BiY₃Na₄Se₈ in #166 / ML-DFT-r2SCAN / vibrational free energy (298 K) -40 meV/atom